Estimated by a model fitted to DFT

With ML-estimated r2SCAN+rVV10, we obtain for a film of cubic ScPd₃(100) on antiperovskite Ti₃AlN(100) a work of separation of 4.65 J/m2. With ML-estimated r2SCAN+rVV10, we obtain for a film of tetragonal Sn(110) on hexagonal Ni₃N(112̄1) a work of separation of 2.73 J/m2. Calculations on Pnma BaCu2S2(101) on P-3m1 AgScSe2(10-10) with ML-estimated r2SCAN+rVV10 yield a work of separation of 1.59 J/m2. Calculations on a film of tetragonal HfH₂(101) on pyrite-type CuS₂(110) with ML-estimated r2SCAN+rVV10 yield a work of separation of 2.8 J/m2. Calculations on a film of hexagonal ScTe(101̄0) on hexagonal MgB₂(101̄1) with ML-estimated r2SCAN+rVV10 yield a work of separation of 1.02 J/m2. Calculations on a film of fluorite-type PtIn₂(110) on tetragonal CdZnTe₂(112) [zincblende (110)] with ML-estimated r2SCAN+rVV10 (remark: this method failed a lab check: work of separation) yield a work of separation of 0.99 J/m2. Calculations on a film of cubic La(100) on hexagonal Ru(101̄0) with ML-estimated r2SCAN+rVV10 yield a work of separation of 3.98 J/m2. With ML-estimated r2SCAN+rVV10, we obtain for a film of CsCl-type YbPd(111) on fcc Co(100) a work of separation of 2.69 J/m2. With ML-estimated r2SCAN+rVV10, we obtain for Sb(0001) bonded to CaTiO₃(100) (remark: this method failed a lab check: a work of adhesion's change between two substrates) a work of separation of 0.33 J/m2. Calculations on a film of B₂₇-TiB(001) on tetragonal ZnP₂(001) with ML-estimated r2SCAN+rVV10 (remark: this method failed a lab check: work of separation) yield a work of separation of 2.17 J/m2. With ML-estimated r2SCAN+rVV10, we obtain for a film of tetragonal NiSi₃P₄(100) on tetragonal Ba₄As₂O(001) a work of separation of 1.08 J/m2. Calculations on a film of cubic CoSi₂(110) on cubic SrN₂O₆(110) with ML-estimated r2SCAN+rVV10 (remark: this method failed a lab check: work of separation) yield a work of separation of 1.31 J/m2.